Output of a DFT surrogate for known or invented materials (not first-principles results)

ML-r2SCAN run on Ir5Ge3 (Pbam) finished: shear modulus μ = 75 GPa
ML-r2SCAN+rVV10 run on CeCdCl6 (C2/m) finished: shear modulus μ = 9 GPa
ML-r2SCAN run on Mn4ScSi2 (Cmmm) finished: shear modulus μ = 73 GPa
ML-r2SCAN run on Ru4MoY2Ge3 (P-4m2) finished: shear modulus μ = 51 GPa
ML-r2SCAN run on Rh8Ga4Al12Mn3Sc (R3m) finished: shear modulus μ = 68 GPa
ML-r2SCAN run on Cu9ZnAl2 (P4/mmm) finished: shear modulus μ = 50 GPa
ML-r2SCAN run on CoNiZn6 (Pmmn) finished: shear modulus μ = 50 GPa
ML-r2SCAN run on Bi2Pt2ZrMg (P63/mmc) finished: shear modulus μ = 32 GPa